ZrO2 (111) (baddeleyite structure)/CuZn (110) interface by ML-r2SCAN+rVV10 (remark: this method failed a lab check) → work of separation 0.81 J/m^2
W-Mg glass (38 at.% Mg, balance W) by ML-r2SCAN (remark: a learned potential made the glass; the modulus is about 15% above a fully relaxed glass's) → Young's modulus 115 GPa
Ra3Na4Sb4 (Immm, no. 71) by ML-HSE06 → high-frequency dielectric constant 8.6
TmAlB4 (Pbam), (211) surface by ML-r2SCAN → E_vac − EF 4.03 eV
amorphous Se-Ag-Sb-W (26 at.% Ag, 15 at.% Sb and 13 at.% W, balance Se) by ML-r2SCAN+rVV10 (remark: a learned potential made the glass) → density 7.19 g/cm3
LaAlO3 (10−14) (rhombohedral perovskite type)/CuAu (101) interface by ML-r2SCAN+rVV10 with HSE06 band edges → electron Schottky barrier 1.84 eV
TiNi2Ga on F-terminated diamond(110) by ML-r2SCAN → interfacial energy per unit area (γ_int) -3.44 J/m^2
PbZr2In2 (I4/mmm, no. 139) by ML-r2SCAN → predicted energy gap 0.00 eV
In5AgS8 (Pmma, no. 51) by ML-HSE06 → high-frequency dielectric constant 6.49
K6Te2SF18 (P21, no. 4) by ML-r2SCAN → electron effective mass 9.8 m₀
ZrO2/LaNi interface by ML-r2SCAN (remark: a learned potential made the glass; this method failed a lab check) → gate electrode EWF 3.57 eV
In0.25Al0.1875Ga0.5625As/In0.125Ga0.875As on GaAs(001) by ML-HSE06 + SOC (remark: this method failed a lab check) → conduction band lineup (In0.125Ga0.875As measured from In0.25Al0.1875Ga0.5625As) -0.12 eV